- Ta2SO4 (Fddd, No. 70): ML-r²SCAN v_m 3.13 km s⁻¹